Neural-network predictions for known or invented materials (not calculations)

1. Ag6 In6 Ti1 Zr2 in #44: ML-r2SCAN spectral reflectance R(λ) at 450 nm 55 %
2. Ba1 Pd1 in #63: ML-r2SCAN spectral reflectance R(λ) at 450 nm 43 %
3. Ca5 Cu3 Zn1 in #193: ML-r2SCAN spectral reflectance R(λ) at 450 nm 61 %
4. Cu2 Si3 Zn3 in #189: ML-r2SCAN spectral reflectance R(λ) at 450 nm 69 %
5. YZn6Al in C2/m: ML-r2SCAN spectral reflectance R(λ) at 450 nm 67 %
6. Ge3 Pt1 Rh1 Ti3 in #6: ML-r2SCAN spectral reflectance R(λ) at 450 nm 49 %
7. Y2RuGa3 in P63cm: ML-r2SCAN spectral reflectance R(λ) at 450 nm 49 %
8. Al1 Ge1 Zr1 in #63: ML-r2SCAN spectral reflectance R(λ) at 450 nm 53 %
9. Co4 Cu1 Ga3 Sr2 in #115: ML-r2SCAN spectral reflectance R(λ) at 450 nm 53 %
10. B4 Cu1 La2 Pd1 Rh10 Zr2 in #127: ML-r2SCAN spectral reflectance R(λ) at 450 nm 49 %
11. Be2 Mn1 Ru1 in #38: ML-r2SCAN spectral reflectance R(λ) at 450 nm 54 %
12. HfMnZn4Co3Au in I4/m: ML-r2SCAN spectral reflectance R(λ) at 450 nm 53 %
13. La2IrPt in P21/m: ML-r2SCAN spectral reflectance R(λ) at 450 nm 53 %
14. Ga1 Hf1 in #63: ML-r2SCAN spectral reflectance R(λ) at 450 nm 41 %
15. La2 Pd12 Sc1 Y5 Zn8 in #8: ML-r2SCAN spectral reflectance R(λ) at 450 nm 45 %
16. Ag5 Al4 Zn1 in #123: ML-r2SCAN spectral reflectance R(λ) at 450 nm 74 %
17. Al1 Cu5 Zn2 in #55: ML-r2SCAN spectral reflectance R(λ) at 450 nm 53 %
18. Nb1 Zr8 in #139: ML-r2SCAN spectral reflectance R(λ) at 450 nm 53 %
19. Cd1 Sc6 Se3 Te2 in #12: ML-r2SCAN spectral reflectance R(λ) at 450 nm 28 %
20. Al1 Ir3 Si4 Y2 in #115: ML-r2SCAN spectral reflectance R(λ) at 450 nm 41 %
21. Al6 As4 Ca4 Rh3 Zn4 in #31: ML-r2SCAN spectral reflectance R(λ) at 450 nm 46 %
22. Ni12B5As in Immm: ML-r2SCAN spectral reflectance R(λ) at 450 nm 52 %
23. Al1 In1 Mg6 Zr1 in #146: ML-r2SCAN spectral reflectance R(λ) at 450 nm 66 %
24. Ag1 Sc2 Zr2 in #164: ML-r2SCAN spectral reflectance R(λ) at 450 nm 55 %
25. Al4 B8 Fe7 Ru1 in #127: ML-r2SCAN spectral reflectance R(λ) at 450 nm 47 %
26. As2 Ru1 Sc6 in #189: ML-r2SCAN spectral reflectance R(λ) at 450 nm 40 %
27. Au4 Ca1 Mg8 in #139: ML-r2SCAN spectral reflectance R(λ) at 450 nm 69 %
28. Ca2 Sb1 Y3 in #69: ML-r2SCAN spectral reflectance R(λ) at 450 nm 41 %
29. Ga4 Ni2 Sr3 in #12: ML-r2SCAN spectral reflectance R(λ) at 450 nm 45 %
30. ordered Hf2.5Ti2.5Cu4Ir in #12: ML-r2SCAN spectral reflectance R(λ) at 450 nm 48 %
31. Cu3GeSeS3 in Cm: ML-r2SCAN spectral reflectance R(λ) at 450 nm 24 %
32. ordered TaTiIn3.5Ga0.5 in #111: ML-r2SCAN spectral reflectance R(λ) at 450 nm 52 %